Na3YPdSe2I12 (space group P3m1) by ML-r2SCAN+rVV10 → hole mass 1.77 m_e
BaGaF5 (space group Immm) by ML-r2SCAN → hole mass 5.7 m_e
orthorhombic Tb2Te3 (space group Fddd, orthorhombic) by ML-r2SCAN → hole mass 0.49 m_e
trigonal RbRuTeO6 (space group P312, trigonal) by ML-r2SCAN → hole mass 7.4 m_e
CuZnBeAlS4 (space group P21/c) by ML-r2SCAN, averaged at 300 K, over all directions → mean hole mass 1.95 mₑ
monoclinic LiPAuSeO6 (space group Cm, monoclinic) by ML-r2SCAN → hole mass 4.9 m_e
monoclinic Co3Mn4O14 (space group Cc, monoclinic) by ML-r2SCAN+U → hole mass 10.9 m_e
C16H13FO4 (space group P-1) by ML-r2SCAN+rVV10 → hole mass 10.3 m_e
triclinic Ti7GeO16 (space group P1, triclinic) by ML-r2SCAN → hole mass 3.8 m_e
Ba6PtRu2O12I2 (space group P-3m1) by ML-r2SCAN → hole mass 6.0 m_e
tetragonal La5AuTe8 (space group I-4, tetragonal) by ML-r2SCAN+rVV10 → hole mass 0.69 m_e
tetragonal Sc5Ga4N9 (space group I4/m, tetragonal) by ML-r2SCAN → hole mass 0.94 m_e
MgCdO2 (space group R-3m) by ML-r2SCAN, averaged at 300 K, over all directions → mean hole mass 1.44 mₑ
monoclinic C10H8Cd2N6Se4 (space group C2/c, monoclinic) by ML-r2SCAN+rVV10 → hole mass 4.5 m_e
KSb2 (space group C2/m) by ML-r2SCAN+rVV10 → hole mass 0.46 m_e
triclinic SrIn(BaBr4)Br2 (space group P1, triclinic) by ML-r2SCAN+rVV10 → hole mass 10.1 m_e
monoclinic Ca2LaRuO6 (space group P2_1/c, monoclinic) by ML-r2SCAN+U → hole mass 4.7 m_e
hexagonal CsAcS2 (space group P6_3/mmc, hexagonal) by ML-r2SCAN+rVV10 → hole mass 1.96 m_e
monoclinic Mo3H20C18N3O6 (space group C2/c, monoclinic) by ML-r2SCAN+rVV10, averaged at 300 K → mean hole mass 13.8 mₑ
orthorhombic Ca2Ti3O5F5 (space group Pca2_1, orthorhombic) by ML-r2SCAN+U+rVV10 → hole mass 10.7 m_e
orthorhombic CsHfCrO4 (space group Imma, orthorhombic) by ML-r2SCAN+U → hole mass 6.0 m_e
orthorhombic Cu2NbO4F (space group Pnnm, orthorhombic) by ML-r2SCAN → hole mass 7.4 m_e
triclinic C11H13NO4 (space group P-1, triclinic) by ML-r2SCAN+rVV10 → hole mass 8.5 m_e
triclinic Sm3Y5O12 (space group P1, triclinic) by ML-r2SCAN → hole mass 6.1 m_e
orthorhombic Sr2HfF8 (space group Pnma, orthorhombic) by ML-r2SCAN → hole mass 13.3 m_e
orthorhombic SrLa2H8 (space group Immm, orthorhombic) by ML-r2SCAN → hole mass 0.56 m_e
monoclinic RbSbS3 (space group P2_1, monoclinic) by ML-r2SCAN → hole mass 1.77 m_e
monoclinic C2H4N6O2 (space group C2/c, monoclinic) by ML-r2SCAN+rVV10 → hole mass 5.9 m_e
monoclinic Na8ZnMn2O3F8 (space group Cc, monoclinic) by ML-r2SCAN+U → hole mass 14.6 m_e
orthorhombic La2H17C17NO12 (space group Cmcm, orthorhombic) by ML-r2SCAN → hole mass 5.4 m_e
monoclinic CaCoH5 (space group C2/c, monoclinic) by ML-r2SCAN+U → hole mass 7.3 m_e
Cs2PtI4Cl2 (space group P42/mnm) by ML-r2SCAN+rVV10 → hole mass 1.19 m_e